Surrogate-model predictions

According to ML-HSE06, the La_W-Fe_i pair in bulk 2H-WS2 (remark: shallow levels aren't counted) has a transition level below conduction band (+1/0) of 1.21 eV.
According to ML-predicted HSE06, Hf on Ga's site next to interstitial vanadium (V, which isn't a vacancy) in wurtzite GaN [P63mc] has a pair binding energy ((Hf_Ga–vanadiumᵢ)⁺² formed from Hf_Ga⁺¹ + vanadiumᵢ⁺¹, positive = bound) of -0.17 eV.
According to ML-estimated HSE06, As at a Ti site next to a Cr atom at an interstitial site in tetragonal SrTiO3 [I4/mcm] (remark: shallow levels aren't counted) has a +3/+2 ionization level above the VBM of 2.1 eV.
According to ML-HSE06, Y on Si's site next to interstitial H in beta-Si3N4 has a fixed-charge binding energy (q = +1) of 0.77 eV.
At the ML-predicted HSE06 level, the As_Mo-Ta_Mo complex in 2H-MoS2 [P63/mmc] shows a stabilization energy of the pair in As_Mo(-1) + Ta_Mo(-1) → As_Mo–Ta_Mo(-2) of -0.4 eV.
According to ML-estimated HSE, diffusion of interstitial vanadium in bulk 2H-Se2W [P63/mmc] (net charge 0) has a migration barrier of 1.47 eV.
According to ML-predicted HSE06, the nearest-neighbour pair of Zr on the Si sublattice and one Mg atom in place of a host Zr atom in zircon, ZrSiO4 has a pair binding energy (Mg_Zr(+1) + Zr_Si(+1) → Mg_Zr–Zr_Si(+2)) of 0.85 eV.
At the ML-estimated r2SCAN level, interstitial Sr [+2] in ZrO2 (monoclinic) shows a long-range migration barrier of 2.26 eV.